Machine-learning estimates, not calculations

silicon (Si), yttrium substitutional adjacent to a carbon interstitial defect (Y_Si–Cᵢ) by estimated hybrid DFT (HSE06) (remark: shallow levels aren't counted) → ε(+1/0) − Ev 0.39 eV
gallium nitride (GaN), cadmium atom occupying a gallium lattice site adjacent to an yttrium atom occupying a gallium lattice site (Cd_Ga–Y_Ga) by estimated hybrid DFT (HSE06) (remark: shallow levels aren't counted) → ε(0/-1) − Ev 0.5 eV
beta-Si3N4 [P63/m], Ti on Si's site next to Zn on Si's site by ML-estimated hybrid DFT (HSE06) (remark: shallow levels aren't counted) → ε(-1/-2) − Ev 1.42 eV
zircon-type hafnium silicate, antisite silicon on the hafnium sublattice adjacent to a zirconium atom occupying a silicon lattice site (Si_Hf–Zr_Si) by ML-estimated hybrid DFT (HSE06) (remark: shallow levels aren't counted) → ε(+2/+1) − Ev 0.44 eV
cubic Y2O3 [Ia-3], Hf on Y's site next to Zn on Y's site by ML-estimated hybrid DFT (HSE06) (remark: shallow levels aren't counted) → ε(+1/0) − Ev 0.84 eV
ordered Hf₀.₅Zr₀.₅O₂ [Pc], boron atom occupying a hafnium lattice site adjacent to a titanium atom occupying a hafnium lattice site (B_Hf–Ti_Hf), atomically ordered alloy by surrogate hybrid DFT (HSE06) (remark: shallow levels aren't counted) → ε(-1/-2) − Ev 3.95 eV
h-BN [P63/mmc], Ni on B's site next to Si on B's site by surrogate hybrid DFT (HSE06) (remark: shallow levels aren't counted) → ε(0/-1) − Ev 3.68 eV
rutile tin dioxide, chlorine atom occupying an oxygen lattice site adjacent to a scandium atom occupying a tin lattice site (Cl_O–Sc_Sn) by ML-hybrid DFT (HSE06) (remark: shallow levels aren't counted) → ε(+1/0) − Ev 0.68 eV
m-hafnium oxide, lithium interstitial defect adjacent to a vanadium interstitial defect by estimated hybrid DFT (HSE06) (remark: shallow levels aren't counted) → ε(0/-1) − Ev 5.29 eV
disilicon dinitride oxide (Si₂N₂O) [Cmc2₁], selenium atom occupying an oxygen lattice site adjacent to the silicon vacancy (Se_O–V_Si) by surrogate hybrid DFT (HSE06) (remark: shallow levels aren't counted) → ε(+3/+2) − Ev 0.6 eV
α-Al2O3 [R-3c], W on Al's site next to Y on Al's site by estimated hybrid DFT (HSE06) (remark: shallow levels aren't counted) → ε(-1/-2) − Ev 7.24 eV
cubic indium oxide, carbon atom occupying an oxygen lattice site adjacent to a manganese interstitial defect (C_O–Mnᵢ) by ML-estimated hybrid DFT (HSE06) (remark: shallow levels aren't counted) → ε(+8/+6) − Ev 0.76 eV
zirconium silicate (ZrSiO₄) [I4₁/amd], copper atom occupying a silicon lattice site adjacent to the silicon vacancy (Cu_Si–V_Si) by ML-estimated hybrid DFT (HSE06) (remark: shallow levels aren't counted) → ε(+1/0) − Ev 0.48 eV
gallium arsenide (GaAs), aluminum atom occupying a gallium lattice site adjacent to a strontium atom occupying a gallium lattice site (Al_Ga–Sr_Ga) by ML-predicted hybrid DFT (HSE06) (remark: shallow levels aren't counted) → ε(0/-1) − Ev 0.15 eV
baddeleyite (zirconia), calcium atom occupying a zirconium lattice site adjacent to a vanadium interstitial defect by surrogate hybrid DFT (HSE06) (remark: shallow levels aren't counted) → ε(0/-1) − Ev 3.69 eV
aluminum nitride (AlN), manganese atom occupying an aluminum lattice site adjacent to a manganese interstitial defect (Mn_Al–Mnᵢ) by ML-predicted hybrid DFT (HSE06) (remark: shallow levels aren't counted) → ε(-1/-2) − Ev 5.52 eV